Crystal, Space group, Case, Theory, Surface energy [J/m2]
rhombohedral LiPO3, "R-3, #148", (20-25) surface plane, ML-r²SCAN+rVV10, 0.56